Predictions of a model fitted to DFT for materials that may not exist.

1. In–La–Al–O–N glass (22.7 at.% In, 14.3 at.% La, 7.6 at.% Al, 32.7 at.% O and 22.7 at.% N): ML-r2SCAN+rVV10 (remark: a learned potential made the glass) mass density (ρ) 6.12 g cm⁻³
2. Al–Si–Hf–O glass (13.1 at.% Al, 11.7 at.% Si, 10.7 at.% Hf and 64.5 at.% O): ML-r2SCAN+rVV10 (remark: a learned potential made the glass) mass density (ρ) 4.86 g cm⁻³